Approximate values: calculated results with some random noise added.

Turning to the In0.25Al0.4375Ga0.3125N/GaN interface, strained to GaN (0001) (remark: this method failed a lab check: barrier for holes), the approximate HSE06 with spin–orbit coupling valence band offset ΔE_v (positive if lower in GaN) amounts to 0.02 eV.
Note that the approximate r2SCAN+rVV10 with HSE06 band edges conduction band offset ΔE_c (positive if lower in Cr2O3) for ZrGeO4(001) [I4_1/a] on top of Cr2O3(10-11) [R-3c] is -0.71 eV.
Checked the approximate r2SCAN+rVV10 with HSE06 band edges valence band offset ΔE_v (positive if lower in BaMoO4) for BaTiO3(11-20) [R3m] on top of BaMoO4(001) [I4_1/a] and got about 0.8 eV.
Here the (-/2-) double acceptor level above the valence band for Y on Al's site next to Zr on Al's site in alpha-Al2O3 (R-3c) (remark: some electrons of Y_Al–Zr_Al(-2) may be the host's own) is given by approximate PBE0 as about 8.59 eV.
The partition energy in In0.25Ga0.75N relative to GaN that approximate hybrid DFT (HSE06) assigns to Sb substituting for N at the In0.25Ga0.75N/GaN(0001) heterointerface (2.85×10¹⁴ atoms/cm²) is about -0.42 eV.
For the binding energy of the complex for C_N (q = 0) + C_N (q = +1) → (C_N-C_N) (q = +1) (energy cost of separating the pair) of C on N's site next to C on N's site in h-BN (P63/mmc), approximate hybrid DFT (HSE06) yields -0.1 eV.
The predicted binding energy of the complex for neutral defects (energy cost of separating the pair) for the Cu–Ga complex (Cu_Zn–Ga_Zn) in wurtzite ZnO (P6_3mc), using approximate hybrid DFT (HSE06), is about 0.26 eV.
Modelling the H–O complex (H_i–O_i) in polar orthorhombic HfO2 (Pca2_1) with approximate hybrid DFT (HSE06), one finds that the metastable (0/-) acceptor level above the valence band is 1.13 eV.
Going by approximate hybrid DFT (HSE06), the (0/2-) transition level above the valence band for the Si–vacancy complex (Si_N–Vac_N) in beta-Si3N4 should be about 4.02 eV.
Applied to InAs0.8125Sb0.1875/InAs on AlP0.125Sb0.875(001), approximate HSE06 with spin–orbit coupling gives the valence band offset ΔE_v (positive if lower in InAs) as 0.2 eV.
The approximate hybrid DFT (HSE06) prediction for the E_seg (from bulk Si) of an interstitial copper impurity at the film-substrate interface of Si0.5Ge0.5 on Si(111) (1.95×10¹⁴ atoms/cm²) (remark: another sort of site lies lower; the alloy is an ordered stand-in) is 0.0 eV.
Approximate HSE06 with spin–orbit coupling puts the valence band offset ΔE_v (positive if lower in Al0.6875Ga0.3125Sb) for the Ga0.9375In0.0625Sb/Ga0.3125Al0.6875Sb interface, strained to InAs (001) at 0.31 eV.
Estimated barrier to long-range migration in three dimensions for Li_i diffusion in diamond-cubic C (singly positive) (approximate DFT (r2SCAN)): about 1.94 eV.
The table lists the approximate DFT (r2SCAN) vacancy formation energy for In migration by the vacancy mechanism in Nb (Im-3m, bcc, on Nb's site, paired with a vacancy of Nb) as about 3.24 eV.
In this work, the binding energy of the complex for Ba_Hf (q = +1) + Cu_i (q = +2) → (Ba_Hf-Cu_i) (q = +3) (energy cost of separating the pair) for the Ba–Cu complex (Ba_Hf–Cu_i) in m-HfO2 (remark: Ba_Hf–Cu_i(+3) may not be converged; the host may rearrange around Ba_Hf–Cu_i(+3); the host may rearrange around Ba_Hf(+1); a lower state of Ba_Hf(+1) may be missing) at the approximate hybrid DFT (HSE06) level is about 0.22 eV.
System: C on O's site next to Ge on Si's site in α-quartz SiO2 (P3221) (remark: C_O–Ge_Si can rearrange into a lower defect); functional: approximate hybrid DFT (HSE06); binding energy of the complex for neutral defects (energy cost of separating the pair): -0.30 eV.
When W with Sr in solid solution (850 K) is treated with approximate DFT (r2SCAN), the E_seg at the most stable site is -3.3 eV.
The approximate r2SCAN+rVV10 with HSE06 band edges functional places the conduction band offset ΔE_c (positive if lower in Sb2Te3) for GaS/Sb2Te3 bilayer at about 0.9 eV.
